Provenance: each value below was estimated by a machine-learned model emulating the named method, and none was calculated or measured. Some random noise has been added.

With the estimated HSE06 functional, the interstitial detachment energy (cost of moving the added interstitial far from the cluster, all species neutral) for H at an interstitial site trapped by the vacancy-centred NV cluster in silicon works out to 2.78 eV.
Question: For the vacancy-centred In3V cluster in silicon after capturing an extra Hf atom between lattice sites (remark: all defects neutral), what is the stepwise interstitial binding energy in estimated HSE06? Answer: 1.9 eV.
Question: For the complex formed when interstitial F joins the In3V cluster in Ge (Fd-3m), what is the trapping energy (energy released when the neutral cluster binds one more neutral interstitial) in estimated HSE06? Answer: 2.15 eV.
For the binding energy (cost of moving the two defects far apart, all species neutral) of the nearest-neighbour configuration of one Fe atom in an interstitial position and Sb occupying one Si site in Si, estimated HSE06 yields 0.31 eV.
In the case of germanium containing an extra Ti atom between lattice sites attached to the vacancy-centred SiV cluster, the incremental binding energy (separate cluster and interstitial minus the combined complex, all neutral) from estimated HSE06 is 3.6 eV.
Estimated HSE06 predicts the pair binding energy (energy of the isolated neutral defects minus that of the neutral pair) for Sr occupying one Si site and Se occupying one Si site side by side in SiGe, ordered as zinc blende (the real alloy is random) to be 1.4 eV.
We consider the defect in Ge (Fd-3m) made by adding a single Ta interstitial to a single Mg4V defect (remark: all defects neutral), for which the estimated HSE06 stepwise interstitial binding energy is 2.7 eV.
In estimated HSE06, the neutral-interstitial binding energy associated with the complex formed when one Pd atom in an interstitial position joins a single SnV defect in Ge (Fd-3m) is 2.6 eV.
